Sr4O2(SeO4)(OH)2 (P-1) by ML-r2SCAN + SOC -> conduction spin splitting coefficient α 0.000 eV Å
GeF4 (I4_1/a) by ML-r2SCAN + SOC -> conduction spin splitting coefficient α 0.000 eV Å
Sr2GaSbS5 (Cmc2_1) by ML-r2SCAN + SOC -> conduction spin splitting coefficient α 0.152 eV Å
Na5SrSb2HAu2 (P21) by ML-r2SCAN + SOC -> conduction spin splitting coefficient α 0.299 eV Å
yttrium bismuth sulfide YBi3S6 (R-3) by ML-r2SCAN + SOC -> conduction spin splitting coefficient α 0.000 eV Å
KMn2IO6 (P2_1/c) by ML-r2SCAN + SOC -> conduction spin splitting coefficient α 0.000 eV Å
BaSn2IF5 (P4/nmm) by ML-r2SCAN + SOC -> conduction spin splitting coefficient α 0.000 eV Å
C12H10AuS2 (P21/c) by ML-r2SCAN + SOC -> conduction spin splitting coefficient α 0.000 eV Å
Cs2HfCr(CN)6 (Fm-3m) by ML-r2SCAN + SOC -> conduction spin splitting coefficient α 0.000 eV Å
B18H13N3 (P-1) by ML-r2SCAN + SOC -> conduction spin splitting coefficient α 0.000 eV Å
barium nickel titanium oxide BaNi2Ti2O7 (I4/mmm) by ML-r2SCAN + SOC -> conduction spin splitting coefficient α 0.000 eV Å
Ba4MgTiNb2O12 (R-3m) by ML-r2SCAN + SOC -> conduction spin splitting coefficient α 0.000 eV Å
Ca2ZnMoN4 (I-42m) by ML-r2SCAN + SOC -> conduction spin splitting coefficient α 0.066 eV Å
BiGaV2O8 (P-3m1) by ML-r2SCAN + SOC -> conduction spin splitting coefficient α 0.000 eV Å
K4Cr3S16 (C2/c) by ML-r2SCAN + SOC -> conduction spin splitting coefficient α 0.000 eV Å
Ba6Ca2Hf7TiO24 (P3221) by ML-r2SCAN + SOC -> conduction spin splitting coefficient α 0.082 eV Å
rubidium potassium tin arsenide RbKSn2As2 (P3m1) by ML-r2SCAN + SOC -> conduction spin splitting coefficient α 0.667 eV Å
Mn2GeO5 (Pnma) by ML-r2SCAN + SOC -> conduction spin splitting coefficient α 0.000 eV Å
SrNpPbBr7 (R3) by ML-r2SCAN + SOC -> conduction spin splitting coefficient α 0.375 eV Å
BaLa3GaAu6S10 (P3m1) by ML-r2SCAN + SOC -> conduction spin splitting coefficient α 0.119 eV Å
Pd2ZnSiTeSe3 (Cm) by ML-r2SCAN + SOC -> conduction spin splitting coefficient α 0.283 eV Å
calcium lanthanum tin oxide CaLa2SnO6 (R-3) by ML-r2SCAN + SOC -> conduction spin splitting coefficient α 0.000 eV Å
cesium sodium palladium bromide CsNaPdBr4 (P31m) by ML-r2SCAN + SOC -> conduction spin splitting coefficient α 0.063 eV Å
Si4H5N3O5 (P-1) by ML-r2SCAN + SOC -> conduction spin splitting coefficient α 0.000 eV Å